KAsCaF6 in P-31c by ML-r2SCAN → r2SCAN gap without the coupling 5.35 eV
CsTlHgCl6 in P312 by ML-r2SCAN → r2SCAN gap without the coupling 2.62 eV
Ge21H13BF2N2S in P-1 by ML-r2SCAN → r2SCAN gap without the coupling 1.22 eV
Yb4Ge3O9F6 in Cmcm by ML-r2SCAN → r2SCAN gap without the coupling 0.90 eV
YVO4 (yttrium orthovanadate) in P21/c by ML-r2SCAN → r2SCAN gap without the coupling 3.69 eV
K3Ga2Ge3P in P63mc by ML-r2SCAN → r2SCAN gap without the coupling 0.57 eV
Rb3TaSe4 in Pnma by ML-r2SCAN → r2SCAN gap without the coupling 2.65 eV
In2SSe in P-6m2 by ML-r2SCAN → r2SCAN gap without the coupling 0.91 eV